Please note that all values here are machine-learned estimates of the indicated method's results, not actual calculations or measurements. Some random noise has been added.

Based on estimated r2SCAN meta-GGA, the work of separation after relaxation for Mn5Si3-structured Ti5Si3(10-10) coated with Ta(110), with 11.9 atoms of carbon per square nanometre at the boundary (remark: not checked against measurements) is estimated at 3.0 J/m^2.
Within estimated r2SCAN meta-GGA, the relaxed work of separation (impurity left on the energetically preferred surface) for Ga(010) bonded to FeB-structured TiSi(001) with boron at 1.44 monolayer coverage in between (remark: not checked against measurements) comes to 1.66 J/m^2.
The relaxed film-substrate work of separation obtained with estimated r2SCAN meta-GGA for the Re(0001)/Ta-terminated CuAl2-structured Ta2B(001) boundary decorated with a sheet density of 1.2e15 chlorine atoms per cm² (remark: not checked against measurements) is about 0.45 J/m^2.
For the relaxed separation energy per unit area for the Ca(111)/bixbyite-structured Sc2O3(110) interface after the addition of an amount of hydrogen equivalent to 0.91 ML (remark: this method failed a lab check: a work of adhesion's change between two substrates), the estimated r²SCAN+rVV10 value is 1.3 J/m^2.
Turning to Ga(010) on FeB-structured TiSi(001) with boron at a coverage of 1.44 ML trapped beneath the film (remark: not checked against measurements), the estimated r2SCAN meta-GGA impurity-modified work of separation amounts to 1.5 J/m^2.
Estimated r2SCAN meta-GGA predicts the relaxed work of separation for an interface holding nitrogen at a coverage of 1/2 ML between CuZn(110) and rock salt-structured MgO(110) (remark: not checked against measurements) to be 1.3 J/m^2.
For Pt(111) on SiO2(001) (α-cristobalite type) with 1.0e15 magnesium atoms per square centimetre where the two meet (remark: this method failed a lab check: a work of adhesion's change between two substrates), the estimated r²SCAN+rVV10 relaxed film-substrate work of separation is 2.48 J/m^2.
For reference, the estimated r2SCAN meta-GGA relaxed separation work (lower of the values for leaving the impurity on the film or on the substrate) for the Y(0001)/anti-CdI2-structured Ta2C(01-11) boundary decorated with 2.9 atoms/nm² of oxygen (remark: not checked against measurements) is 2.2 J/m^2.
System: Pd(001) on W-terminated CuAl2-structured W2B(001) with 1.3e15 nitrogen atoms per square centimetre where the two meet (remark: this method has passed no lab check, and failed one on pairs that react); functional: estimated r²SCAN+rVV10; relaxed work of separation (impurity left on the energetically preferred surface): 2.20 J/m^2.
For Nb(110)/HfO2(-111) (baddeleyite type) with 3.4e14 boron atoms per square centimetre between film and substrate (remark: not checked against measurements), we find the estimated r2SCAN meta-GGA relaxed separation work to be about 1.3 J/m^2.
In the estimated r2SCAN meta-GGA description of a layer of Ir(001) on a substrate of rhombohedral perovskite-structured LaAlO3(11-20) with oxygen at 0.88 monolayer coverage sandwiched between them (remark: not checked against measurements), the work of separation (relaxed separated slabs minus the joined interface, per unit area, with the impurity on its preferred side) is about 0.5 J/m^2.
Question: For the Al(111)/rock salt-structured HfC(110) interface with oxygen at 9.3 atoms per nm² (remark: not checked against measurements), what is the relaxed work of separation in estimated r2SCAN meta-GGA? Answer: 2.6 J/m^2.
If you need the relaxed adhesion energy (work per area to split the interface, minimized over which surface keeps the impurity) for an interface holding a sheet density of 3.5e14 chromium atoms per cm² between AgMg(110) and rutile-structured IrO2(100) (remark: not checked against measurements), estimated r2SCAN meta-GGA gives 3.12 J/m^2.
